LiAlGeO4 (P213, cubic) by ML-DD-RSH-CAM → estimated band gap 8.53 eV
Rb5PuTiAgF16 (Pnma) by ML-HSE06 hybrid DFT → estimated band gap 2.37 eV